Neural-network predictions for materials that may not exist (not calculations).

ML-r²SCAN run on VZr2C (space group R3m) finished: reflectivity at 650 nm = 52 %
ML-r²SCAN run on As4CuPt (space group I4/m, No. 87) finished: reflectivity at 650 nm = 56 %
ML-r²SCAN run on MoRuSr2O6 (space group I4/m, No. 87) finished: reflectivity at 650 nm = 28 %
ML-r²SCAN run on Cu3NiIr6Rh2 (space group Cmcm) finished: reflectivity at 650 nm = 76 %
ML-r²SCAN run on GaMg5Y2 (space group Cmcm, No. 63) finished: reflectivity at 650 nm = 63 %
ML-r²SCAN run on Pt2NbZn9 (space group P4/mmm) finished: reflectivity at 650 nm = 57 %
ML-r²SCAN run on Rh6ZrMg5 (space group Cmmm, No. 65) finished: reflectivity at 650 nm = 55 %
ML-r2SCAN+rVV10 run on NiCd2TlSe2S2 (space group I-42d, No. 122) finished: reflectivity at 650 nm = 24 %
ML-r²SCAN run on Bi2Sc4AsP (space group P-3m1, No. 164) finished: reflectivity at 650 nm = 41 %
ML-r²SCAN run on W12FeCl9O4 (space group P2/m, No. 10) finished: reflectivity at 650 nm = 33 %
ML-r²SCAN run on AlAg2Zr2 (space group P4mm, No. 99) finished: reflectivity at 650 nm = 59 %
ML-r²SCAN run on W3Ir2NiZn3 (space group P-62m, No. 189) finished: reflectivity at 650 nm = 57 %
ML-r²SCAN run on PtNiTi6 (space group Pm-3, No. 200) finished: reflectivity at 650 nm = 67 %
ML-r²SCAN run on GaPt2SrSi (space group P4/nmm, No. 129) finished: reflectivity at 650 nm = 66 %
ML-r²SCAN run on Zn2PtSi2 (space group C2/m, No. 12) finished: reflectivity at 650 nm = 53 %
ML-r²SCAN run on Pt3MgSr2As4 (space group P-4m2, No. 115) finished: reflectivity at 650 nm = 46 %
ML-r²SCAN run on La2PtIn (space group Amm2) finished: reflectivity at 650 nm = 55 %
ML-r²SCAN run on Mg4AuNi (space group C2/m, No. 12) finished: reflectivity at 650 nm = 63 %
ML-r²SCAN run on Sr2CaPd9 (space group Pmm2) finished: reflectivity at 650 nm = 59 %
ML-r2SCAN+rVV10 run on CuSrTe2 (space group I4/mmm, No. 139) finished: reflectivity at 650 nm = 15 %
ML-r²SCAN run on VWMo14 (space group Cmmm) finished: reflectivity at 650 nm = 60 %
ML-r²SCAN run on BiGa4ZrLa2O5 (space group P1, No. 1) finished: reflectivity at 650 nm = 44 %
ML-r²SCAN run on Ni6GaAs (space group P4/mmm) finished: reflectivity at 650 nm = 71 %
ML-r²SCAN run on RhPtCa (space group Pnma, No. 62) finished: reflectivity at 650 nm = 63 %
ML-r²SCAN run on Ga3Zn4AgBa2 (space group P-4m2, No. 115) finished: reflectivity at 650 nm = 60 %
ML-r²SCAN run on PdMgZr2 (space group P4/mmm, No. 123) finished: reflectivity at 650 nm = 61 %
ML-r²SCAN run on Mn9NbTa2 (space group Fm-3m, No. 225) finished: reflectivity at 650 nm = 58 %
ML-r²SCAN run on Au3CuPd2 (space group Cmmm, No. 65) finished: reflectivity at 650 nm = 62 %
ML-r2SCAN+rVV10 run on PtSr2 (space group C2/m, No. 12) finished: reflectivity at 650 nm = 52 %
ML-r²SCAN run on CuFeV2 (space group P4/mmm, No. 123) finished: reflectivity at 650 nm = 55 %
ML-r²SCAN run on AlIn4Au3Sr2 (space group P-4m2, No. 115) finished: reflectivity at 650 nm = 62 %
ML-r²SCAN run on Sr2Ca2ScCr4As4Ir2 (space group Cm, No. 8) finished: reflectivity at 650 nm = 41 %